# A fitted model's guesses for real and hypothetical materials

crystal & symmetry & system & functional & surface energy γ [J m⁻²] \\
\hline
Cs$_{2}$SrCa$_{2}$Zn$_{4}$Ga$_{9}$(101) slab & Immm, no. 71 & - & ML-r²SCAN & 0.6 \\
intermetallic Ti$_{2}$MoPb(210) slab & Fm$\bar{3}$m, no. 225 & - & ML-r²SCAN & 1.6 \\
scandium indium nitride (ScInN$_{2}$) & P3, no. 143 & (2$\bar{1}$$\bar{1}$1)-oriented surface & ML-r2SCAN+rVV10 & 1.7 \\
intermetallic Hf$_{3}$Pt$_{2}$Zn$_{3}$(11$\bar{2}$1) slab & P$\bar{6}$2m, no. 189 & - & ML-r²SCAN & 1.7 \\
FrRb4I5 & R-3m & (01-18) surface & ML-r2SCAN+rVV10 & 0.2 \\
Cd$_{11}$Ge$_{2}$Te$_{11}$(113) slab & Pmm2, no. 25 & - & ML-r2SCAN+rVV10 & 0.4 \\
hafnium cobalt phosphide (Hf$_{2}$Co$_{4}$P$_{3}$) & P$\bar{6}$2m, no. 189 & (10$\bar{1}$1)-oriented surface & ML-r²SCAN & 2.2 \\
Li4CaO & Pmmm & (103) surface & ML-r²SCAN & 0.5 \\